Machine-learning estimates, not calculations

P213 CoSi(100) on Fm-3m NdS(100) by ML-r²SCAN+rVV10 => work of separation W_sep 1.96 J/m^2
hexagonal WN(101̄0)/rhombohedral ZnPtF₆(123̄2) interface by ML-r²SCAN+rVV10 (remark: this method failed a lab check: work of separation) => work of separation W_sep 1.1 J/m^2
hexagonal Nb₄AlC₃(0001)/cubic Na₂S(111) interface by ML-r²SCAN+rVV10 (remark: this method failed a lab check: work of separation) => work of separation W_sep 0.84 J/m^2
P42/mnm RuO2(101) on Pnma NiGe(011) by ML-r²SCAN+rVV10 => work of separation W_sep 1.5 J/m^2
bcc Nb(110)/tetragonal ScPO₄(100) interface by ML-r²SCAN+rVV10 (remark: this method failed a lab check: work of separation) => work of separation W_sep 1.32 J/m^2
CaCu5-type YCo₅(0001)/hexagonal WSe₂(0001) interface by ML-r²SCAN+rVV10 (remark: this method failed a lab check: work of separation) => work of separation W_sep 1.35 J/m^2
tetragonal MoO₂(100)/orthorhombic TlF(100) interface by ML-r²SCAN+rVV10 (remark: this method failed a lab check: work of separation) => work of separation W_sep 0.43 J/m^2
tetragonal SrS₂(001)/cubic BP(100) interface by ML-r²SCAN+rVV10 => work of separation W_sep 2.87 J/m^2
cubic LaRu₂(110)/tetragonal WSi₂(001) interface by ML-r²SCAN+rVV10 => work of separation W_sep 4.28 J/m^2
orthorhombic Cu₃Sn(001)/cubic BaO(100) interface by ML-r²SCAN+rVV10 (remark: this method failed a lab check: work of separation) => work of separation W_sep 0.67 J/m^2
tetragonal CuAu(110)/orthorhombic NiGe(101) interface by ML-r²SCAN+rVV10 => work of separation W_sep 2.7 J/m^2
rock-salt HoN(100)/trigonal La₂O₂S(0001) interface by ML-r²SCAN+rVV10 => work of separation W_sep 1.01 J/m^2